Within ML-r2SCAN with HSE06 band edges, ZnO (000-1) covered by Ni2In (remark: this method failed a lab check) is found to have an Ec − EF at the interface of 0.18 eV. In2AsP (001) covered by Pt3Sn was studied in ML-r2SCAN with HSE06 band edges (remark: this method failed a lab check), where its Ec − EF at the interface equals 0.05 eV. Within ML-r2SCAN with HSE06 band edges, AlN (0001) covered by ZrGa2 (remark: this method failed a lab check) is found to have an Ec − EF at the interface of 2.52 eV. Si (100) covered by YNi5, with Er segregation was studied in ML-r2SCAN with HSE06 band edges (remark: this method failed a lab check; 4f levels left out), where its Ec − EF at the interface equals 0.33 eV. Within ML-r2SCAN with HSE06 band edges, diamond (111) covered by Pt5Ga3 (remark: this method failed a lab check) is found to have an Ec − EF at the interface of 4.36 eV. Hf2Au on GaN(000-1) was studied in ML-r2SCAN with HSE06 band edges (remark: this method failed a lab check), where its Ec − EF at the interface equals 0.43 eV. ZrIr3 on ZnO(0001) was studied in ML-r2SCAN with HSE06 band edges (remark: this method failed a lab check), where its Ec − EF at the interface equals -0.66 eV. Within ML-r2SCAN with HSE06 band edges, β-Ga2O3 (001) covered by Mg2Y (remark: this method failed a lab check) is found to have an Ec − EF at the interface of -0.11 eV.